Machine-learning estimates, not calculations

Compound, Method, Remark, Ideal work of separation [J/m^2]
cubic YPt3(100) deposited on cubic Li2Se(110), estimated r2SCAN+rVV10, this method failed a lab check: work of separation, 1.5
half-Heusler HoNiSb(110) deposited on cubic GaSb(110), estimated r2SCAN+rVV10, -, 1.9
tetragonal Pt3Ge(211) deposited on hexagonal MnAs(10-10), estimated r2SCAN+rVV10, -, 2.3
kagome CoSn(10-10) deposited on cubic ThN(100), estimated r2SCAN+rVV10, -, 2.3